Surrogate-model predictions

tetragonal YSi$_2$ (001) on a TbMg (110) substrate; ML-r²SCAN+rVV10; W$_{sep}$: 2.2 J/m2